Surrogate-model predictions

estimated HSE06 run on 4H-silicon carbide, complex of C-site F and Si-site Al finished: binding energy (positive if they attract) (Fermi level at the valence band's top) = 2.13 eV